Machine-learning estimates, not calculations

WC(10-10) grown on MgBr₂(0001) by ML-estimated r2SCAN+rVV10 (remark: this method failed a lab check: work of separation) => work of separation W_sep 0.31 J/m^2
Bi₃Se₄(0001) grown on NdRhO₃(011) by ML-estimated r2SCAN+rVV10 (remark: this method failed a lab check: work of separation) => work of separation W_sep 1.25 J/m^2
Li₂PdO₂(011) grown on NiPS₃(001) by ML-estimated r2SCAN+rVV10 => work of separation W_sep 0.45 J/m^2
Sb(0001) grown on MgCl₂(0001) by ML-estimated r2SCAN+rVV10 (remark: this method failed a lab check: work of separation) => work of separation W_sep 0.2 J/m^2
TaSb₂(10-1) grown on ZrGe₂(010) by ML-estimated r2SCAN+rVV10 => work of separation W_sep 1.61 J/m^2
Im-3m Na(100) on I4/mcm W2B(101) by ML-estimated r2SCAN+rVV10 => work of separation W_sep 1.4 J/m^2
BeSiN₂(010) grown on MgH₂(100) by ML-estimated r2SCAN+rVV10 => work of separation W_sep 2.02 J/m^2
RuAl(110) grown on Ca₃BiN(110) by ML-estimated r2SCAN+rVV10 (remark: this method failed a lab check: work of separation) => work of separation W_sep 1.22 J/m^2
Ni₃Si(110) grown on Co₂Si(100) by ML-estimated r2SCAN+rVV10 => work of separation W_sep 5.44 J/m^2
ZrTe(10-10) grown on hexagonal YSi₂(10-11) by ML-estimated r2SCAN+rVV10 => work of separation W_sep 0.61 J/m^2
CuAu₃(100) grown on ZrTe₃(001) by ML-estimated r2SCAN+rVV10 => work of separation W_sep 1.15 J/m^2
MoSi₂(001) grown on V(110) by ML-estimated r2SCAN+rVV10 => work of separation W_sep 4.71 J/m^2
FePt(101) grown on LiPb(11-20) by ML-estimated r2SCAN+rVV10 => work of separation W_sep 2.08 J/m^2
Fm-3m Be2C(111) on I-42m Cu2ZnGeSe4(103) by ML-estimated r2SCAN+rVV10 => work of separation W_sep 0.62 J/m^2
ScSi(010) grown on TaSi₂(0001) by ML-estimated r2SCAN+rVV10 => work of separation W_sep 3.2 J/m^2
ScRh₃(111) grown on AlPO₄(0001) by ML-estimated r2SCAN+rVV10 (remark: this method failed a lab check: work of separation) => work of separation W_sep 1.86 J/m^2